Estimated by a model fitted to DFT

orthorhombic PbCl2 (101) with a hexagonal WC (10-11) overlayer was studied in surrogate r2SCAN+rVV10 (remark: this method failed a lab check: work of separation), where its work of separation equals 1.55 J m-2.
m-LaVO4 (010) with a hexagonal LaZn5 (10-10) overlayer was studied in surrogate r2SCAN+rVV10 (remark: this method failed a lab check: work of separation), where its work of separation equals 1.44 J m-2.
monoclinic Ta6S (100) with a tetragonal ZrH2 (101) overlayer was studied in surrogate r2SCAN+rVV10, where its work of separation equals 2.56 J m-2.
hexagonal YSF (0001) with an orthorhombic Pd7Se4 (010) overlayer was studied in surrogate r2SCAN+rVV10 (remark: this method failed a lab check: work of separation), where its work of separation equals 0.48 J m-2.
Within surrogate r2SCAN+rVV10, fcc Cu (111) with an orthorhombic Nb2C (100) overlayer is found to have a work of separation of 3.17 J m-2.
Within surrogate r2SCAN+rVV10, body-centered cubic V (110) with an orthorhombic Pd3B (010) overlayer is found to have a work of separation of 4.39 J m-2.
orthorhombic CuSe2 (010) with a hexagonal TiSe (10-10) overlayer was studied in surrogate r2SCAN+rVV10, where its work of separation equals 1.04 J m-2.
I41md TaP(001) on P63/mmc ScAl3C3(0001) was studied in surrogate r2SCAN+rVV10 (remark: this method failed a lab check: work of separation), where its work of separation equals 2.78 J m-2.
cubic LiBr (100) with an α-Ga (001) overlayer was studied in surrogate r2SCAN+rVV10 (remark: this method failed a lab check: work of separation), where its work of separation equals 0.32 J m-2.
rhombohedral B13C2 (0001) with a hexagonal WC (10-10) overlayer was studied in surrogate r2SCAN+rVV10, where its work of separation equals 4.33 J m-2.
cubic OsSi (100) with a body-centered cubic Li (110) overlayer was studied in surrogate r2SCAN+rVV10 (remark: this method failed a lab check: work of separation), where its work of separation equals 2.62 J m-2.
Within surrogate r2SCAN+rVV10, trigonal Ge2Sb2Te5 (0001) with a tetragonal Ba2OTe (001) overlayer is found to have a work of separation of 0.36 J m-2.
Within surrogate r2SCAN+rVV10, Fe (110) on a Zr-terminated SrZrO3 (101) substrate (remark: this method failed a lab check: a work of adhesion's change between two substrates) is found to have a work of separation of 1.69 J m-2.
orthorhombic SrCO3 (101) with a rhombohedral CdCN2 (01-12) overlayer was studied in surrogate r2SCAN+rVV10, where its work of separation equals 0.6 J m-2.
Within surrogate r2SCAN+rVV10, corundum-type Mg4Nb2O9 (0001) with a hexagonal Zr (0001) overlayer (remark: this method failed a lab check: work of separation) is found to have a work of separation of 1.45 J m-2.
Within surrogate r2SCAN+rVV10, CrVO4-type InVO4 (010) with a body-centered cubic Mo (111) overlayer (remark: this method failed a lab check: work of separation) is found to have a work of separation of 2.07 J m-2.